Estimates, from a fitted model

Columns: ML-estimated bulk modulus [GPa]; ML-estimated characteristic Debye temperature [K]; ML-estimated point of fusion [K]; ML-estimated thermal conductivity λ [W/(m K)]
Sc5KS8: 62 362 1786 3.00
Zr2Sb: 104 237 2195 10.3
Al4SiS8: 48.2 389 1428 1.92
Pd0.06Sr0.94O: 95 416 2312 4.06
Nb3Br5O2: 34.1 205 1070 2.32
AlNb3C: 182 422 2175 18.5
CuGaN2: 159 483 1407 29.3
FeCrO4: 70 472 1330 5.3
Cu2S5: 52 318 747 10.2
MnGe6Ir3: 160 285 1341 7.1
Si0.02Ge0.98Se2: 19.8 182 921 2.19
PtP: 186 266 1382 19.7
Ta2Ca4O9: 127 463 2350 3.70
Li2Te3S9: 19.1 198 596 1.17
Cu6Ba: 73 246 1126 37.8
GaTeBr: 20.4 161 851 1.74
Mn2B3: 220 812 2037 32.0
Ta0.09Ru0.91Ni: 254 441 1714 34.2
PdSn3Eu: 61 192 1098 16.3
V2CrKS7: 22.1 241 1160 1.71
Mo0.83Ti0.0021Zr0.0329B2: 276 800 2588 52
Zr0.97Hf0.03: 93 276 1953 19.7
Nb2.88Au0.12Sn0.9: 168 270 1955 8.5
CuSr(SiO3)2: 83 451 1628 3.29
GaAs2O9: 23.1 287 643 3.45
Al0.15Fe2.247Mn0.588O4: 171 520 1704 6.5
NbH5: 41.7 398 481 16.0
Li4Tb3Co3O11: 138 477 1773 3.27
Pd2Mo3P0.2N0.8: 320 417 1728 8.1
P2_1/c Pr5Li3SO8: 107 393 1801 1.67
Li0.6K0.4I: 15.1 154 762 0.83
strontium arsenide (Sr3As2): 39.4 228 1797 1.51